Output of a DFT surrogate for real and hypothetical materials:

| compound | symmetry | case | functional | remark | result |
|---|---|---|---|---|---|
| RaGe(SbO4)F | P212121, no. 19 | - | ML-r2SCAN+U | - | shear modulus μ 23.1 GPa |
| GeMn2O6 | C2/c, no. 15 | Ge antisite on the Mn site, defect formation energy minimized over growth conditions | ML-r2SCAN with HSE06 band edges | further charges may be stable | formation energy for E_F in the middle of the band gap 0.87 eV |
| moctezumite (PbUTe2O8) | - | - | ML-r2SCAN+rVV10 | - | predicted band gap 2.20 eV |
| amorphous Y17Te83 | - | - | ML-r2SCAN+rVV10 | a learned potential made the glass | material density 5.55 g/cc |
| ErAs on top of ZnO (000-1) | - | - | ML-r2SCAN with HSE06 band edges | this method failed a lab check; 4f levels left out | E_c − E_F at the interface 0.30 eV |
| Ba6PtAu | P-31c, no. 163 | - | ML-r2SCAN | - | ΔE_f -0.49 eV/atom |
| Be2Cd3TeSe4 | I-4m2, no. 119 | (001) surface plane, from the bulk band edges | ML-HSE06 | - | ionization potential 5.47 eV |
| Al0.375Ga0.625As–Zn0.6875Mg0.3125Se0.5625Te0.4375 heterointerface grown on Al0.9375Ga0.0625As(110) | - | - | ML-HSE06+SOC | this method failed a lab check | valence band lineup (Al0.375Ga0.625As measured from Zn0.6875Mg0.3125Se0.5625Te0.4375) 0.24 eV |
| Hf2Ti4Bi2B | C2/m | - | ML-r2SCAN | - | ΔE_f -0.38 eV/atom |
| KSrP2Au4 | P31m, no. 157 | - | ML-r2SCAN | - | incompressibility 52 GPa |
| PtSn4 on top of O-terminated diamond (100) | - | - | ML-r2SCAN with HSE06 band edges | this method failed a lab check | E_c − E_F at the interface 3.40 eV |
| amorphous Si59Ta41 oxide | - | - | ML-r2SCAN+rVV10 | a learned potential made the glass | material density 4.44 g/cc |
| amorphous Se45Te35Ga20 | - | - | ML-r2SCAN+D3 | a learned potential made the glass | predicted gap without tail states 1.12 eV |
| Ba4Gd2Cu3Ni3O12 | Cm | - | ML-r2SCAN+U | - | electron effective mass m* 3.5 m₀ |
| Mn2Pd5Cu | Cmmm, no. 65 | - | ML-r2SCAN | without LO-TO splitting | highest Γ-point phonon frequency 230 cm⁻¹ |
| GaCuGe2TeSe6 | P21/c, no. 14 | - | ML-r2SCAN+rVV10 | - | incompressibility 22.5 GPa |